Estimated by a model fitted to DFT

At the ML-predicted r2SCAN+rVV10 level, Cmcm YSi(010) on a Pm-3m RbGeI3(110) substrate (remark: this method failed a lab check: work of separation) shows a work of separation of 1.28 J/m².
According to ML-predicted r2SCAN+rVV10, Ti-terminated PbTiO3(100) covered by Zr(0001) (remark: this method failed a lab check: a work of adhesion's change between two substrates) has a work of separation of 3.23 J/m².
According to ML-predicted r2SCAN+rVV10, I-42d AgAlSe2(110) on an I41/amd ThCl4(101) substrate has a work of separation of 0.45 J/m².
According to ML-predicted r2SCAN+rVV10, Pmmn Ag3Sn(100) on a Pm-3n V3Sb(111) substrate has a work of separation of 2.61 J/m².
At the ML-predicted r2SCAN+rVV10 level, C2/c Cu6Sn5(001) on an Im-3m V(100) substrate shows a work of separation of 3.43 J/m².
According to ML-predicted r2SCAN+rVV10, I4/m Ta4N5(100) on a P63/mmc Ru(0001) substrate has a work of separation of 3.35 J/m².
According to ML-predicted r2SCAN+rVV10, Tl(0001) on Nb2O5(110) (B-type pentoxide structure) (remark: this method failed a lab check: a work of adhesion's change between two substrates) has a work of separation of 0.63 J/m².
According to ML-predicted r2SCAN+rVV10, F-43m BeSe(110) on an Ima2 Ca2Ga2O5(010) substrate has a work of separation of 1.79 J/m².
According to ML-predicted r2SCAN+rVV10, Im-3m W(100) on a C2/m CuAl(10-1) substrate has a work of separation of 4.42 J/m².
At the ML-predicted r2SCAN+rVV10 level, P42/mnm RuO2(101) on a Fm-3m HgF2(100) substrate (remark: this method failed a lab check: work of separation) shows a work of separation of 1.82 J/m².
According to ML-predicted r2SCAN+rVV10, I41/a SrWO4(101) on a R-3m CsICl2(01-12) substrate has a work of separation of 0.3 J/m².
According to ML-predicted r2SCAN+rVV10, I4/m Nb5Te4(110) on a P42/mnm TiO2(100) substrate (remark: this method failed a lab check: work of separation) has a work of separation of 0.59 J/m².
At the ML-predicted r2SCAN+rVV10 level, R3m NiS(10-11) on a Fd-3m Ge(100) substrate (remark: this method failed a lab check: work of separation) shows a work of separation of 1.43 J/m².
According to ML-predicted r2SCAN+rVV10, P3221 SiO2(10-11) on a Fm-3m GeTe(110) substrate has a work of separation of 1.25 J/m².
According to ML-predicted r2SCAN+rVV10, R3m NiS(11-20) on a P-3m1 La2O3(01-11) substrate (remark: this method failed a lab check: work of separation) has a work of separation of 0.89 J/m².
At the ML-predicted r2SCAN+rVV10 level, Cmcm SrSn(111) on a Pnma IrSi(101) substrate shows a work of separation of 1.83 J/m².
At the ML-predicted r2SCAN+rVV10 level, R-3m RbDyS2(10-11) on a P4mm BaTiO3(100) substrate shows a work of separation of 0.95 J/m².
At the ML-predicted r2SCAN+rVV10 level, Pm-3m CoGa(110) on I41/amd TiO2(112) (remark: this method failed a lab check: work of separation) shows a work of separation of 0.65 J/m².
At the ML-predicted r2SCAN+rVV10 level, Pm-3m ScAl3(110) on a Pm-3m FeRh(100) substrate shows a work of separation of 3.9 J/m².
At the ML-predicted r2SCAN+rVV10 level, Fm-3m Ir2P(100) on a Fm-3m YPo(100) substrate shows a work of separation of 3.06 J/m².
According to ML-predicted r2SCAN+rVV10, Fm-3m Cu(110) on an I-42m Cu2CdSnTe4(103) substrate (remark: this method failed a lab check: work of separation) has a work of separation of 1.72 J/m².
At the ML-predicted r2SCAN+rVV10 level, Fm-3m NaBr(100) on a Pm-3m Ca3BiN(100) substrate shows a work of separation of 0.5 J/m².
At the ML-predicted r2SCAN+rVV10 level, P63/mcm Sc5Ge3(10-10) on an I4/mcm Mo5Ge3(110) substrate shows a work of separation of 3.23 J/m².
At the ML-predicted r2SCAN+rVV10 level, Cmcm HfSi2(001) on a P4/nmm NaMgAs(001) substrate (remark: this method failed a lab check: work of separation) shows a work of separation of 0.51 J/m².
At the ML-predicted r2SCAN+rVV10 level, Fm-3m Cu(100) on a Pnma Li3PO4(100) substrate (remark: this method failed a lab check: work of separation) shows a work of separation of 0.58 J/m².
According to ML-predicted r2SCAN+rVV10, Fd-3m LiGa(111) on Pm-3m HoTl(110) has a work of separation of 1.37 J/m².
At the ML-predicted r2SCAN+rVV10 level, Pm-3m ScAl3(111) on a P-3m1 CaMg2As2(0001) substrate (remark: this method failed a lab check: work of separation) shows a work of separation of 0.96 J/m².
According to ML-predicted r2SCAN+rVV10, Pm-3m TiRe(100) on a P6/mmm ThNi2(0001) substrate has a work of separation of 5.5 J/m².
At the ML-predicted r2SCAN+rVV10 level, I4/mmm TiAl3(001) on a R-3m PdCoO2(0001) substrate shows a work of separation of 5.62 J/m².
According to ML-predicted r2SCAN+rVV10, P63/mmc Zr(0001) on an I4/mmm MoSi2(110) substrate has a work of separation of 4.12 J/m².
According to ML-predicted r2SCAN+rVV10, P63/mmc Sr(10-11) on a Fm-3m MgO(100) substrate (remark: this method failed a lab check: work of separation) has a work of separation of 0.26 J/m².
At the ML-predicted r2SCAN+rVV10 level, P-3m1 La2O2S(01-11) on a R-3m NaLuS2(10-14) substrate shows a work of separation of 1.21 J/m².